# Learned estimates of DFT results for possibly hypothetical materials

1. amorphous La₀.₆₂Zr₀.₂₄Hf₀.₁₄O₁.₀₂₉N₀.₄₄₁: ML-r2SCAN with HSE06's shift (remark: a learned potential made the glass; this method failed a lab check) estimated Eg (Tauc) 3.3 eV
2. amorphous 63SnO₂–21.9Al₂O₃–8.9In₂O₃–6.2Ga₂O₃ (mol%): ML-r2SCAN with HSE06's shift (remark: a learned potential made the glass; this method failed a lab check) estimated Eg (Tauc) 2.8 eV
3. amorphous 46.6SiO₂–22.7Li₂O–30.7BaO (mol%): ML-r2SCAN with HSE06's shift (remark: a learned potential made the glass; this method failed a lab check) estimated Eg (Tauc) 5.8 eV
4. amorphous Si₄₀Sb₁₇Sn₇Nb₃₆: ML-r2SCAN with HSE06's shift (remark: a learned potential made the glass; this method failed a lab check) estimated Eg (Tauc) 2.0 eV